# Output of a DFT surrogate for possibly hypothetical materials (not calculations)

1. CaZrSiO5 [C2/c, #15]: ML-r²SCAN CBM effective mass 1.4 m_e
2. tungsten [Im-3m, #229], Co at infinite dilution: ML-r²SCAN solution energy relative to the elemental solute 1.2 eV